Estimates for ideal, clean interfaces

| compound | functional | remark | interfacial work of separation [J m⁻²] |
|---|---|---|---|
| Fm-3m NaF(100) grown on R-3m CuRhO2(10-11) | ML-estimated r2SCAN+rVV10 | - | 0.38 |
| Fm-3m Ag(111) grown on R-3m PdCoO2(01-15) | ML-estimated r2SCAN+rVV10 | - | 2.22 |
| Al(001) coating on ZnWO4(010) | ML-estimated r2SCAN+rVV10 | this method failed a lab check: a work of adhesion's change between two substrates | 1.08 |
| R-3m MoB2(01-12) grown on P6_3/mmc Ti(10-11) | ML-estimated r2SCAN+rVV10 | - | 5.57 |
| Fm-3m Pt(100) grown on P-3m1 SiTe2(01-11) | ML-estimated r2SCAN+rVV10 | - | 2.92 |
| P4/mbm RbAlF4(001) grown on R-3m Ge4As2Te7(0001) | ML-estimated r2SCAN+rVV10 | - | 0.16 |
| Zr(0001) coating on Nb2O5(110) | ML-estimated r2SCAN+rVV10 | this method failed a lab check: a work of adhesion's change between two substrates | 3.28 |
| Pm-3m YPt3(100) grown on Fd-3m MgAl2O4(100) | ML-estimated r2SCAN+rVV10 | this method failed a lab check: work of separation | 2.34 |
| Pa-3 PdAs2(100) grown on I4_1md NbAs(001) | ML-estimated r2SCAN+rVV10 | - | 3.26 |
| I4/mcm Ta2B(101) grown on C2/m CoGe(001) | ML-estimated r2SCAN+rVV10 | - | 4.9 |
| P-3m1 HfTe2(0001) on Fm-3m SrF2(111) | ML-estimated r2SCAN+rVV10 | this method failed a lab check: work of separation | 0.28 |
| Fm-3m BaO(100) on F-43m BeTe(110) | ML-estimated r2SCAN+rVV10 | - | 0.3 |